Task: estimate the ML-r²SCAN result for dilute-limit Ba incorporation in Bi [I4/mmm, #139].
Answer: enthalpy of solution from the pure element -1.86 eV